# Learned estimates of DFT results for materials that may not exist

triclinic diarsenic pentaselenide (space group P-1, no. 2) by ML-DFT (r2SCAN) → m_pol (holes) 1.4 mₑ
orthorhombic Cr3MoP4 (space group Imm2, no. 44) by ML-DFT (r2SCAN) → B/G 1.18
MgGa2Te4 (space group I-4), at 300 K by ML-r2SCAN+rVV10 → frequency below which phonons contribute 50% of κ_L 31 cm-1
monoclinic Sc2NiSnO6 (space group P21/c, no. 14) by ML-r2SCAN+U → energy offset ΔE to the next same-spin valence band 0.01 eV
orthorhombic La2AgIn (space group Pmm2, no. 25) by ML-DFT (r2SCAN) → position of the lowest plasmon resonance 11 eV
Ca8P4OF2 (space group P-1) by ML-r2SCAN + SOC → magnitude of the valence-band spin splitting 0.0 meV
Sn(HPO3)2 (space group P-3m1) by ML-r2SCAN+rVV10 → E(VB) − E(VB−1) 0.46 eV
trigonal NiIn2Te4 (space group P-3m1, no. 164) by ML-r2SCAN+rVV10 → predicted volumetric deformation potential of the energy gap -0.4 eV